Machine-learning estimates, not calculations

Formula, Functional, Remark, Result
tetragonal TiAlN2(110) [rock salt (100)]/cubic YbHg(100) interface, surrogate r2SCAN+rVV10, -, work of separation per unit area 1.3 J/m²
wurtzite CuI(10-10)/orthorhombic Sc2Te3(001) interface, surrogate r2SCAN+rVV10, -, work of separation per unit area 0.32 J/m²
WC-type MoP(10-11)/hexagonal Co(0001) interface, surrogate r2SCAN+rVV10, -, work of separation per unit area 4.05 J/m²
I-42d CuGaSe2(110) on P42/mnm GeO2(110), surrogate r2SCAN+rVV10, -, work of separation per unit area 0.38 J/m²
cubic NbC(100)/C15 YPt2(110) interface, surrogate r2SCAN+rVV10, -, work of separation per unit area 2.68 J/m²
trigonal Ta2C(0001)/hexagonal PdTe(0001) interface, surrogate r2SCAN+rVV10, -, work of separation per unit area 3.44 J/m²
cubic SrTl(100)/tetragonal WB(112) interface, surrogate r2SCAN+rVV10, -, work of separation per unit area 2.2 J/m²
tetragonal Nb5Si3(100)/cubic ScS(100) interface, surrogate r2SCAN+rVV10, -, work of separation per unit area 2 J/m²
pyrite-type PdAs2(110)/cubic Fe(110) interface, surrogate r2SCAN+rVV10, -, work of separation per unit area 2.8 J/m²
Pm-3m AuZn(100) on Fddd TiSi2(010), surrogate r2SCAN+rVV10, -, work of separation per unit area 2.39 J/m²
hexagonal ZrNi3(10-10)/orthorhombic PtO2(110) interface, surrogate r2SCAN+rVV10, this method failed a lab check: work of separation, work of separation per unit area 4.02 J/m²
tetragonal Pd4S(100)/trigonal Ti2O(01-11) interface, surrogate r2SCAN+rVV10, -, work of separation per unit area 3.88 J/m²
perovskite CaSnO3(001)/cubic PbTe(110) interface, surrogate r2SCAN+rVV10, -, work of separation per unit area 0.6 J/m²
trigonal Co2AlSi2(01-11)/trigonal Ag2F(01-11) interface, surrogate r2SCAN+rVV10, -, work of separation per unit area 1.96 J/m²
P63/mcm Zr5Ge3(10-10) on P-43m Cu3TaSe4(110), surrogate r2SCAN+rVV10, this method failed a lab check: work of separation, work of separation per unit area 2.04 J/m²
R-3m NaTmS2(0001) on Pnma TaVO5(010), surrogate r2SCAN+rVV10, -, work of separation per unit area 0.56 J/m²
cubic Na2Se(110)/tetragonal Ba2HfS4(001) interface, surrogate r2SCAN+rVV10, -, work of separation per unit area 0.4 J/m²
hexagonal Co(0001)/A15 Nb3Te(111) interface, surrogate r2SCAN+rVV10, -, work of separation per unit area 3.58 J/m²
Ni(111)/CaO(001) (rock salt structure) interface, surrogate r2SCAN+rVV10, this method failed a lab check: a work of adhesion's change between two substrates, interface separation energy 1.07 J/m²
monoclinic NbTe2(20-1)/wurtz-stannite Cu2CdSiS4(010) interface, surrogate r2SCAN+rVV10, this method failed a lab check: work of separation, work of separation per unit area 0.36 J/m²
rhombohedral B13C2(01-15)/L10 MnPt(101) interface, surrogate r2SCAN+rVV10, -, work of separation per unit area 3.38 J/m²
cubic HoTl(110)/bcc Li(100) interface, surrogate r2SCAN+rVV10, -, work of separation per unit area 1.48 J/m²
hexagonal Ti(10-11)/CsCl-type PrCd(111) interface, surrogate r2SCAN+rVV10, -, work of separation per unit area 2.64 J/m²
trigonal Ta2C(01-11)/orthorhombic Ti3B4(001) interface, surrogate r2SCAN+rVV10, -, work of separation per unit area 4.08 J/m²
P63/mmc Co(0001) on Ama2 Sr2GeSe4(100), surrogate r2SCAN+rVV10, this method failed a lab check: work of separation, work of separation per unit area 0.89 J/m²
tetragonal YSi2(101)/tetragonal WSi2(001) interface, surrogate r2SCAN+rVV10, -, work of separation per unit area 2.61 J/m²
orthorhombic ZrSi(111)/hexagonal PdTe(10-11) interface, surrogate r2SCAN+rVV10, -, work of separation per unit area 2.06 J/m²
M-LiTa3O8(110)/monoclinic ScTaO4(110) interface, surrogate r2SCAN+rVV10, -, work of separation per unit area 0.95 J/m²
cubic DyH2(111)/ZrSi2-type HfGe2(010) interface, surrogate r2SCAN+rVV10, -, work of separation per unit area 2.28 J/m²
Cmcm NbB(010) on I4/mmm Ba2ZrS4(001), surrogate r2SCAN+rVV10, this method failed a lab check: work of separation, work of separation per unit area 1.56 J/m²
Pm-3m Ni3Si(111) on P21/m TiS3(001), surrogate r2SCAN+rVV10, this method failed a lab check: work of separation, work of separation per unit area 1.21 J/m²
tetragonal FePd(001)/tetragonal NbTe4(110) interface, surrogate r2SCAN+rVV10, -, work of separation per unit area 2.12 J/m²